ML-r²SCAN+rVV10 predicts that C$_{14}$H$_{24}$Cl$_3$CoN$_4$ (P$\bar{1}$, #2) has a Debye temperature of 328 K.

ML-r²SCAN+rVV10 predicts that CH8CuN2S5P2 (C2/c) has a Debye temperature of 265 K.

ML-r²SCAN predicts that FeIn$_4$Hf$_5$ (P4/mmm, #123) has a Debye temperature of 271 K.

ML-r²SCAN predicts that Rh$_8$Ga$_3$Zr$_3$Hf$_2$ (R$\bar{3}$m, #166) has a Debye temperature of 337 K.

ML-r²SCAN+rVV10 gives Al$_2$Ba$_3$Se$_6$ (C2/m, #12) a Debye temperature of 188 K.

ML-r²SCAN gives Y$_7$Hf (Fm$\bar{3}$m, #225) a Debye temperature of 221 K.

ML-r²SCAN+U gives PtWO4 (Cmmm) a Debye temperature of 357 K.

ML-r²SCAN predicts that MgSc$_3$ (Pmm2, #25) has a Debye temperature of 361 K.

ML-r²SCAN gives Ti$_2$U (P6/mmm, #191) a Debye temperature of 333 K.

ML-r²SCAN gives Ga$_2$Ba$_8$Ge (C2/m, #12) a Debye temperature of 128 K.

ML-r²SCAN+rVV10 gives Ca$_8$SrAs$_6$ (R$\bar{3}$, #148) a Debye temperature of 272 K.

ML-r²SCAN+rVV10 predicts that Mg2Sc4InCuTe10 (P-3m1) has a Debye temperature of 215 K.

ML-r²SCAN predicts that Al$_3$LaW$_2$Zr$_3$ (P$\bar{6}$2m, #189) has a Debye temperature of 324 K.

ML-r²SCAN predicts that Cr$_2$VC$_2$ (R$\bar{3}$m, #166) has a Debye temperature of 658 K.

ML-r²SCAN+rVV10 predicts that Ga$_2$SbSe (I4$_1$/amd, #141) has a Debye temperature of 285 K.

ML-r²SCAN gives PdNi$_2$Zr$_6$Y$_2$ (Pm$\bar{3}$m, #221) a Debye temperature of 273 K.